Calculated results with some random noise added

α-quartz SiO2 in P3221, N on O's site next to S on O's site
functional: approximate HSE
binding energy (positive if they attract) (N_O(0) + S_O(0) → N_O–S_O(0)): -0.47 eV

alpha-Al2O3 in R-3c, Si on Al's site next to a vacancy of O
functional: approximate HSE
remark: Si_Al–v_O can rearrange into a lower defect
binding energy (positive if they attract) (between neutral defects): 1.06 eV

monoclinic HfO$_2$ in P2$_1$/c, Si-W pair (Si$_\text{Hf}$–W$_\text{Hf}$)
functional: approximate HSE
binding energy (positive if they attract) (Si_Hf(0) + W_Hf(+1) → Si_Hf–W_Hf(+1)): 0.41 eV

c-Si, B-N pair (B$_\text{Si}$–N$_\text{Si}$)
functional: approximate HSE
binding energy (positive if they attract) (B_Si(-1) + N_Si(+1) → B_Si–N_Si(0)): 0.68 eV